# A fitted model's guesses for possibly hypothetical materials

Calculations on SrGa2Te2Se2 (Cccm) with ML-r2SCAN and r2SCAN+rVV10 yield an ε(0) of 11.3.
Calculations on Na2CdOF2 (I4/mmm) with ML-r2SCAN and r2SCAN+rVV10 yield an ε(0) of 9.0.
With ML-DFT-r2SCAN, we obtain for BaSrCu2S3 (Pnma) an ε(0) of 14.0.
With ML-r2SCAN and r2SCAN+rVV10, we obtain for Hg(S2)F2 (P-1) an ε(0) of 9.6.
Calculations on CaMgP2O7 (P-1) with ML-DFT-r2SCAN yield an ε(0) of 8.7.
Calculations on Bi2O2(SnO3) (P1) with ML-r2SCAN+rVV10 yield an ε(0) of 30.3.
Calculations on AlSiAsSe (P3m1) with ML-r2SCAN and r2SCAN+rVV10 yield an ε(0) of 8.7.
With ML-PBEsol+U, we obtain for Na2Pd3US6 (Fmmm) an ε(0) of 16.5.
With ML-r2SCANh, we obtain for Ca2Y2O5 (P-3m1) an ε(0) of 16.2.
With ML-r2SCAN+U and HSE06, we obtain for Ca5MnSi6O18 (P-1) an ε(0) of 7.9.
With ML-PBEsol+U, we obtain for NaFe3(SeO4)2(OH)6 (C2) an ε(0) of 13.2.
Calculations on Na3MoO5 (P4_2/ncm) with ML-r2SCAN+U and HSE06 yield an ε(0) of 6.50.
Calculations on CsCeS2 (R-3m) with ML-r2SCAN+rVV10 and HSE06 yield an ε(0) of 11.3.
Calculations on Na2TiF6 (P321) with ML-PBE0 yield an ε(0) of 6.30.
Calculations on CaGaP (Pna2_1) with ML-DFT-r2SCAN yield an ε(0) of 20.7.
With ML-DFT-r2SCAN, we obtain for AgBF4 (Cmcm) an ε(0) of 5.55.
Calculations on ScTaS4 (C2/m) with ML-r2SCAN and r2SCAN+rVV10 yield an ε(0) of 63.0.
Calculations on Li2CaSnS4 (I-42m) with ML-r2SCAN and r2SCAN+rVV10 yield an ε(0) of 11.2.
With ML-DFT-r2SCAN, we obtain for Li3PrYB3O9 (P-1) an ε(0) of 10.4.
With ML-DFT-r2SCAN, we obtain for Ti(SeO3)2 (P21/c) an ε(0) of 28.3.
Calculations on RbInMo2O8 (P-3m1) with ML-DFT-r2SCAN yield an ε(0) of 6.50.
With ML-r2SCAN, with HSE06's ε∞, we obtain for Y2O2(SO4) (C2/c) an ε(0) of 12.8.
With ML-DFT-PBEsol, we obtain for CaLa4Si4O15 (C2) an ε(0) of 14.9.
With ML-DFT-r2SCAN, we obtain for Ni2Sn3O8 (P6_3mc) an ε(0) of 10.0.